Machine-learning estimates (not calculations)

- SrYSc2 (space group P4mm, tetragonal): ML-r²SCAN interband ε2 (5 eV) 3.54
- C14H13AgBrN5F4 (space group P2_1/m, monoclinic): ML-r2SCAN+rVV10 density 2.15 g/cm³
- Sc2PtIr (space group P4/mmm, tetragonal): ML-r²SCAN transverse sound speed 2.16 km/s
- BaCrSbO6 (space group P312, trigonal): ML-r2SCAN+U shifted to the HSE06 gap direct absorption at 589 nm 0.0 per μm
- LaTc3NiAs2Rh2 (space group P4/nmm): ML-r²SCAN colour CIELAB (L*) 79.5
- CaMnS2 (space group Cmcm, orthorhombic): ML-r2SCAN+rVV10 largest atomic moment 4.2 μB
- Ca6Au2Si9 (space group Fmmm, orthorhombic): ML-r²SCAN density 3.94 g/cm³
- ZnCd3Si4As8 (space group Cc, monoclinic): ML-r²SCAN birefringence 0.038
- Li2AsO2N (space group Cmc21), at 300 K: ML-r²SCAN median free path (heat carriers) 72 nm
- Sc3AgGa3Si2 (space group P222_1, orthorhombic): ML-r²SCAN interband ε2 (2 eV) 23.3
- ZrPTe (space group Immm, orthorhombic): ML-r²SCAN transverse sound speed 2.89 km/s
- Au2GaTaTe4 (space group P-42m, tetragonal): ML-r2SCAN+rVV10 and r2SCAN largest longitudinal e 0.13 C/m²
- Sr2Ge3O8 (10-12) (space group P-3m1, trigonal), from the bulk band edges: ML-r²SCAN electron affinity 3.25 eV
- C10H8FN3O2 (space group P-1): ML-r2SCAN+rVV10 shifted to the HSE06 gap onset of direct absorption at 10 per μm 3.60 eV
- Cd4Te3S (space group Pmm2, orthorhombic): ML-r2SCAN+rVV10 mean phonon frequency 118 cm-1
- La6SeS5 (space group C2/m): ML-r2SCAN+rVV10 elastic constant (C44) 65.9 GPa